ML estimates for possibly hypothetical materials

bcc W, dilute-limit Sc incorporation by ML-r2SCAN meta-GGA => dissolution energy from the elemental solute 0.17 eV
C (P6₃/mmc), dilute-limit Sr incorporation by ML-r2SCAN+rVV10 => dissolution energy from the elemental solute 7.49 eV